Calculated results with some random noise added

Formula	Symmetry	Case	Method	Energy barrier for three-dimensional migration [eV]
3C-CSi	F4̄3m	Fe interstitial migration, neutral charge state, unpaired electrons: 2	approximate HSE06	1.76